Rough figures, taken from calculations and perturbed at random

When Si on Al's site next to a vacancy of Al in wurtzite AlN (P63mc) is calculated with approximate HSE06, the transition level above valence band (+2/+1) is 0.19 eV.
We ran approximate HSE06 on the W_Hf substitutional defect paired with C at a site normally held by O at nearest-neighbour distance in m-HfO2 (remark: C_O–W_Hf can rearrange into a lower defect) and found that its ε(-1/-2) − E_V is 4.69 eV.
We ran approximate HSE06 on the Fe_Ga-Sn_Ga pair in wurtzite GaN and found that its +1/0 ionization level above the VBM is 2.4 eV.
When the Ca_Zr-Sr_Zr pair in monoclinic ZrO2 is calculated with approximate HSE06 (remark: the host may rearrange around Ca_Zr–Sr_Zr(0); the host may rearrange around Ca_Zr(0); the host may rearrange around Sr_Zr(0)), the binding energy associated with Ca_Zr(0) + Sr_Zr(0) → Ca_Zr–Sr_Zr(0) is 1.32 eV.
When a single Si atom replacing Hf and the W-on-Hf substitution on neighbouring sites in HfZrO4 (Pc) (an ordered alloy) is calculated with approximate HSE06, the reaction energy gain for Si_Hf(0) + W_Hf(-1) → Si_Hf–W_Hf(-1) is 0.23 eV.
When substitutional Ga on the Si sublattice diffusing with a Si vacancy carrying total charge -2 in SiC (P63mc) (4H, unpaired electrons: 3) is calculated with approximate HSE06 (remark: The lowest form has the vacancy as far from the guest as the definition allows, so they may repel, and be kept together only by the definition; At the lowest form or the saddle a carrier is only weakly bound, and spreads over much of the supercell; If the spin changes on the way, to 1 unpaired electrons, the barrier in r2SCAN could be as low as 3.64 eV; If the spin changes on the way, to 1 unpaired electrons, the barrier in HSE06 could be as low as 3.52 eV), the migration energy (within the (0 0 1) plane) is 3.6 eV.
We ran approximate HSE06 on the C_O-F_i pair in α-quartz SiO2 (remark: C_O–F_i(-3) can rearrange into a lower defect; C_O–F_i(-3) may not be converged; C_O–F_i can rearrange into a lower defect; F_i can rearrange into a lower defect) and found that its binding energy associated with C_O(-2) + F_i(-1) → C_O–F_i(-3) is -0.79 eV.
We ran approximate HSE06 on the nearest-neighbour pair of Ca substituting for Al and a single F atom replacing O in corundum (Al2O3) and found that its ε(+2/+1) referenced to the valence band edge is 0.64 eV.
We ran approximate HSE06 on Y substituting for La in the first coordination shell of Al substituting for La in hexagonal La2O3 (P-3m1) and found that its energy gain upon Al_La(0) + Y_La(0) → Al_La–Y_La(0) is -0.17 eV.
When the nearest-neighbour pair of substitutional Be on the C site and a vacant C site in cubic diamond (C) is calculated with approximate HSE06, the binding energy for all-neutral constituents is 5.09 eV.
When Al on the Sc sublattice in the first coordination shell of one Zr atom in place of a host Sc atom in cubic Sc2O3 (Ia-3) is calculated with approximate HSE06, the binding energy for all-neutral constituents is 0.44 eV.